Estimated by a model fitted to DFT

Formula  Space group  Case  Method  Migration barrier [eV]
3C-SiC  F-43m  V<sub>Si</sub>-mediated Bi<sub>Si</sub> diffusion, 1+ charge state  ML-estimated DFT (r2SCAN)  6.47